# Learned estimates of DFT results for known or invented materials

When CsAuTeSe2 [C2/m, monoclinic] is calculated with ML-r²SCAN+rVV10 shifted to the HSE06 gap, the birefringence at a wavelength of 589 nm is 1.4.
We ran ML-r²SCAN+rVV10 shifted to the HSE06 gap on SrBi3O4Br3 [I4mm, tetragonal] and found that its birefringence at a wavelength of 589 nm is 0.18.
When NbCl4F [I4/m, tetragonal] is calculated with ML-r²SCAN+rVV10 shifted to the HSE06 gap, the birefringence at a wavelength of 589 nm is 0.3.
We ran ML-r²SCAN+rVV10 shifted to the HSE06 gap on FrSnPbCl5 [I4/mmm] and found that its birefringence at a wavelength of 589 nm is 0.11.
When Ag2AsPS4 [P1, triclinic] is calculated with ML-r²SCAN shifted to the HSE06 gap + spin-orbit coupling, the birefringence at a wavelength of 589 nm is 0.3.
We ran ML-r²SCAN+rVV10 shifted to the HSE06 gap on Ac3At4Cl2F3 [C2/c, monoclinic] and found that its birefringence at a wavelength of 589 nm is 0.09.
When MgP2 [Cmce, orthorhombic] is calculated with ML-r²SCAN+rVV10 shifted to the HSE06 gap, the birefringence at a wavelength of 589 nm is 0.4.
We ran ML-r²SCAN shifted to the HSE06 gap on Ag3SnF5 [I4/mcm] and found that its birefringence at a wavelength of 589 nm is 0.04.